1. bilayer GaSrS: ML-r2SCAN+rVV10 (remark: this method failed a lab check) W<sub>sep</sub> 0.322 J/m^2